Estimates for ideal, clean interfaces

P4/nmm InBi(001) on Im-3m W(110)
functional: ML-predicted r²SCAN+rVV10
work of separation: 2.34 J/m2